1. LaBi₇S₁₂ (P2₁/m): ML-r²SCAN+rVV10 mean electron effective mass 0.44 m_e
2. Li₂UTiN₄ (P2/m): ML-r2SCAN mean electron effective mass 1.74 m_e
3. Zn2AlSbSe2 (Imm2): ML-r2SCAN mean electron effective mass 0.151 m_e
4. La₈Ga₂Ti₂O₁₉ (Pm): ML-r2SCAN mean electron effective mass 3.0 m_e
5. C₁₁H₁₇N₃O₃ (Pc): ML-r²SCAN+rVV10, without spin-orbit coupling, over all directions mean electron effective mass 7.6 m_e
6. Bi₂NiGeO₆ (R3): ML-r²SCAN+U mean electron effective mass 0.87 m_e
7. Cd₄Te₂Se₃S₆ (R3̄m): ML-HSE06 with spin-orbit coupling where it matters, over all directions mean electron effective mass 0.34 m_e
8. Sr₅Bi₂O₂ (P4/mmm): ML-r²SCAN+rVV10 mean electron effective mass 0.238 m_e
9. Cs₂KGaAs₂ (P4₂bc): ML-r²SCAN+rVV10 mean electron effective mass 0.254 m_e
10. ZnHf₂O₅ (Cc): ML-r2SCAN mean electron effective mass 0.56 m_e
11. AlYN₂ (P3m1): ML-r²SCAN+rVV10 mean electron effective mass 0.68 m_e
12. PbLuCuS3 (Cmcm): ML-r²SCAN, over all directions mean electron effective mass 0.60 m_e
13. Cs₂HfW₃O₁₂ (C2): ML-r2SCAN mean electron effective mass 2.76 m_e
14. Na₂Mo₃S₄ (P1̄): ML-r2SCAN mean electron effective mass 1.50 m_e
15. SrSe2O2 (C2/m): ML-r2SCAN mean electron effective mass 0.68 m_e
16. MnFe₃Ni₄F₁₆ (P222): ML-r²SCAN+U mean electron effective mass 12.0 m_e
17. AgPS₂ (P2₁/c): ML-HSE06 with spin-orbit coupling where it matters, over all directions mean electron effective mass 0.91 m_e
18. Nb4Ni5Sn5 (I-4): ML-r2SCAN mean electron effective mass 0.81 m_e
19. Ca₄ZnCdAg₃P₅ (P1̄): ML-r2SCAN mean electron effective mass 0.34 m_e
20. V₂O₂F₃ (P1̄): ML-r²SCAN+U mean electron effective mass 3.3 m_e
21. KAl2GeAs (Pnma): ML-r²SCAN+rVV10 mean electron effective mass 0.31 m_e
22. Mg₃Sn₂O₇ (C222₁): ML-r2SCAN mean electron effective mass 0.33 m_e
23. SrYb4Si5O17 (P21/m): ML-r2SCAN mean electron effective mass 48 m_e
24. CsPt2Te3 (R-3m): ML-r²SCAN+rVV10 mean electron effective mass 0.31 m_e
25. Rb₄MnBr₆ (R3̄c): ML-r²SCAN+U mean electron effective mass 0.41 m_e
26. Cs₂SrMnBr₆ (P3̄m1): ML-r²SCAN+U+rVV10 mean electron effective mass 5.3 m_e
27. LiNdOTe (P4/nmm): ML-r²SCAN+rVV10 mean electron effective mass 0.88 m_e
28. K₃AmBi₂O₆ (P3̄m1): ML-r2SCAN mean electron effective mass 5.6 m_e
29. Rb₃Li₂PuTlCl₁₀ (C2): ML-r²SCAN+U mean electron effective mass 24.2 m_e
30. C9H8ClNSe3 (C2/c): ML-r²SCAN+rVV10 mean electron effective mass 3.0 m_e
31. In4SnSe7 (Pc): ML-r²SCAN+rVV10 mean electron effective mass 0.33 m_e
32. GeV2TiO6 (R3): ML-r²SCAN+U mean electron effective mass 6.1 m_e